{"formula": "SrGa2As2", "sg": "P2/m", "xc": "ML-DFT-r2SCAN", "remark": "without LO-TO splitting", "highest zone-center phonon frequency [cm⁻¹]": 253}
{"formula": "BeVAsGe(010) surface", "sg": "Cc", "case": "from the bulk band edges", "xc": "ML-DFT-HSE06", "ionization potential [eV]": 5.00}
{"formula": "Tl2NbBr4F2(102) surface", "sg": "I4/mmm", "xc": "ML-r2SCAN+rVV10", "ionization potential [eV]": 5.92}
{"formula": "Pt3Co on amorphous HfO2", "xc": "ML-DFT-r2SCAN", "remark": "a learned potential made the glass", "unrelaxed work of separation [J/m²]": 1.67}
{"formula": "AgPb/a-Al2O3 stack", "xc": "ML-DFT-r2SCAN", "remark": "a learned potential made the glass", "unrelaxed work of separation [J/m²]": 0.25}
{"formula": "Fd-3m ScNi2(100) on P63/mmc BN(0001)", "xc": "ML-r2SCAN+rVV10 with HSE06 band edges", "remark": "this method failed a lab check", "electron barrier [eV]": 1.87}
{"formula": "Li4Ce3YSe8", "sg": "R-3m", "case": "at 300 K", "xc": "ML-DFT-r2SCAN", "isotopically pure lattice thermal conductivity [W/(m K)]": 1.68}
{"formula": "Na3PrNiSeO6", "sg": "C2", "xc": "ML-r2SCAN+U", "remark": "4f levels left out", "predicted band gap [eV]": 2.30}
{"formula": "tetragonal GeO2 (100)/pyrochlore-type La2Zr2O7 (110) interface", "xc": "ML-r2SCAN+rVV10 with HSE06 band edges", "valence offset (film less substrate) [eV]": -1.31}
{"formula": "Cu50H26Si24 glass (2.100 g/cc)", "xc": "ML-r2SCAN+rVV10", "remark": "a learned potential made the glass", "formation energy [eV/atom]": 0.17}
{"formula": "Cs2TcCl6", "sg": "Fm-3m", "xc": "ML-DFT-HSE06", "electronic permittivity": 3.07}
{"formula": "RbBa3NaTiTe3F24", "sg": "P-1", "xc": "ML-DFT-r2SCAN", "hole mass [m_e]": 14.2}
{"formula": "PdSn4 on a BAs (001) substrate", "xc": "ML-DFT-r2SCAN", "interface energy [J/m²]": 0.59}
{"formula": "Mg3ZnSe4", "sg": "I-42m", "case": "temperature: 300", "xc": "ML-r2SCAN+rVV10", "mean lattice thermal conductivity with one isotope of each element at 300 K by the Boltzmann equation in r2SCAN [W/(m K)]": 15.4}
{"formula": "LaInP2S6", "sg": "P21", "case": "interstitial Zn, in the growth that favours it most", "xc": "ML-r2SCAN+rVV10 with HSE06 band edges", "remark": "further charges may be stable", "formation energy with Fermi level in mid gap [eV]": 1.97}
{"formula": "ZnTe/InAs0.8125P0.1875 on In0.75Al0.25As(001)", "xc": "ML-HSE06+SOC", "remark": "this method failed a lab check", "hole barrier from the first layer into the second [eV]": 0.03}